Estimates, from a fitted model

For each compound: ML-estimated volume per atom [Å³]; ML-estimated heat of formation [eV per atom]
Pr2Si4Pd7 is 16.79 -0.89
CoZnBa3O6 is 15.26 -2.35
KDyZnSe3 (Cmcm) is 27.2 -1.59
Rb4Li3BSi3F22 is 14.20 -3.37
CdBiRbTe3 is 36.4 -0.55
EuHO5Se is 12.48 -1.85
PdCrF5 is 13.01 -2.30
TmAgB is 16.31 -0.43
Pd2Sc is 16.46 -0.84
VKC3 is 14.54 -0.05
H5F6IS2 is 14.02 -1.15
PbZnSO4 is 14.73 -1.51
CsAsO3 is 19.94 -1.79
PbAg8O6F4 (P21/c) is 14.39 -0.59
Nb2H15C3N3S8 is 13.41 -0.37
KCaH3C3O6 is 11.81 -1.52